Estimates, from a fitted model

# ML-estimated fundamental gap [eV]; ML-estimated enthalpy of formation ΔH_f [eV/atom]
La8Nb6.98Ta0.02S22, 0.69 -1.9
GaSb0.976Bi0.024, 0.60 -0.21
K3Sb2Cl9, 2.87 -1.5
In5F9, 3.16 -2.4
Mo2ScO10, 3.01 -2.0
IrV2DyO8, 1.91 -2.4
Ag0.99Tl0.01Ba2InTe4, 1.26 -1.2
Zn0.25Cl0.75 (space group P6_3/mmc, #194), 4.58 -1.1
SiNiO3, 4.65 -2.4
AgAs4, 0.92 0.03
HgS0.87Se0.13, 1.12 -0.25
Ba2Bi0.6InSb0.4Se5, 1.79 -1.3
Cu2ZnSn0.2Ge0.8S4, 1.98 -0.58
Ga4MnSe7, 2.53 -0.78
In4GeSe7, 1.70 -0.56
SrOCuS3, 1.90 -1.2